tetragonal Fe2PtSi4 [P42/nmc, #137] by ML-r²SCAN -> Curie–Weiss θ 76 K
tetragonal Ca2Fe4AlMg3 [P-4m2, #115] by ML-r²SCAN -> −ε1/ε2 at 633 nm 0.35
tetragonal LuFe2P2 [I4/mmm, #139] by ML-r²SCAN -> plasma frequency along the direction where it is lowest 3.04 eV
monoclinic ZrMn2C [P21/m, #11] by ML-r²SCAN -> lowest plasmon excitation energy 16.4 eV
orthorhombic Ba3GaS4Br [Pnma, #62] by ML-r2SCAN+rVV10 shifted to the HSE06 gap -> birefringence in the long-wavelength limit 0.040
Cd6Sn3O2N [Imm2] by ML-r²SCAN -> SOC-corrected formation energy -0.35 eV per atom
amorphous Si59Y31Hf10 oxide by ML-r2SCAN+rVV10 (remark: a learned potential made the glass) -> mean bond distance 1.962 Å
orthorhombic PrScGa6C2 [Amm2, #38] by ML-r²SCAN -> fraction of daylight transmitted by a 10-nm-thick film 19.3 %
triclinic CdAlBr4 [P-1, #2] by ML-r2SCAN+rVV10 -> mean vibrational frequency 139 1/cm
tetragonal Mg5Bi3P3N4Cl5 [I41/amd, #141] by ML-HSE06 -> birefringence Δn 0.125
monoclinic Fr2KSe4 [C2/m, #12] by ML-r2SCAN+rVV10 -> estimated minimum direct energy gap 0.94 eV
Ta3Ti3CrW5 [C2] by ML-r²SCAN -> resistivity scaling figure of merit ρλ for the best axis 9.9 ×10⁻¹⁶ Ω m²
tetragonal TaNb5Co2 [P-4m2, #115] by ML-r²SCAN -> spectral width of the indefinite-permittivity range 0.000 eV
tetragonal LaNb [P4/nmm, #129] by ML-r²SCAN -> plasma frequency along the direction where it is lowest 3.20 eV
orthorhombic LaP3O9 [C2221, #20] by ML-r2SCAN shifted to the HSE06 gap -> Abbe number 78
a-(Ga2O3)0.63(Bi2O3)0.37 by ML-r2SCAN+rVV10 (remark: a learned potential made the glass) -> mean bond distance 2.058 Å
orthorhombic Sb3Se4 [Cmmm, #65] by ML-r2SCAN+rVV10 -> elastic constant C12 28 GPa
Na2O [Pnma], at 300 K by ML-r²SCAN -> Γ_4ph as a percentage of Γ_total for heat-carrying phonons 22.5
La2Pt2Si [C2/c], neutral Pt vacancy by ML-r²SCAN -> vacancy-induced change in total magnetic moment 0.002 μB
Ac2CdBr8 [C2/m] by ML-r2SCAN+rVV10 shifted to the HSE06 gap -> estimated E_onset − Eg 0.284 eV
triclinic C22H30MgB4O12 [P-1, #2] by ML-r2SCAN+rVV10 shifted to the HSE06 gap -> direct absorption edge (α = 1 μm⁻¹) 4.67 eV
tetragonal YMnCoSi2 [I-4m2, #119] by ML-r²SCAN -> resistivity–mean free path product (ρλ) 20.9 ×10⁻¹⁶ Ω m²
tetragonal YPtCuGe2 [I-4m2, #119] by ML-r²SCAN -> atomization energy per atom 5.03 eV per atom
monoclinic BiGaTe3 [Pm, #6] by ML-HSE06+D3 -> estimated band-gap energy (incl. SOC) 0.37 eV